A fitted model's guesses for real and hypothetical materials (not calculations):

When Nb (110) bonded to Ni$_2$Si (100) (Co2Si type) is calculated with ML-r²SCAN+rVV10 (remark: this method failed a lab check), the work of interfacial separation per unit area is 4.33 J/m².
When Cs2Hg2UTe4 [C2/m] is calculated with ML-r²SCAN+rVV10, the formation energy from the elements is -0.92 eV atom⁻¹.
We ran ML-r²SCAN+D4 on the (0001) Al$_2$GeS$_4$ surface [P-3m1] and found that its valence band maximum below the vacuum level is 5.18 eV.
When AgTaO3/Y0.5Bi0.5Sc0.25Lu0.75O3 on CaZr0.75Ti0.25O3(001) is calculated with an ML model of a dielectric-dependent hybrid+SOC (remark: this method failed a lab check), the CBO (second layer − the first layer) is 1.51 eV.